Estimated by a model fitted to DFT

When the Cd(0001)/WC-terminated W₂C(110) (ζ-Fe2N structure) interface is calculated with estimated r2SCAN+rVV10 (remark: this method has passed no lab check, and failed one on pairs that react), the work of separation is 2.05 J m-2. When Pnma SrSnO3(010) on P63/mmc CuScO2(11-22) is calculated with estimated r2SCAN+rVV10, the work of separation is 2.23 J m-2. We ran estimated r2SCAN+rVV10 on cubic Li₂AgSb(100) with a cubic LaPd₃(100) overlayer (remark: this method failed a lab check: work of separation) and found that its work of separation is 2.2 J m-2. We ran estimated r2SCAN+rVV10 on rhombohedral MgB₉N(0001) with a hexagonal Ti₂AlC(0001) overlayer (remark: this method failed a lab check: work of separation) and found that its work of separation is 3.66 J m-2.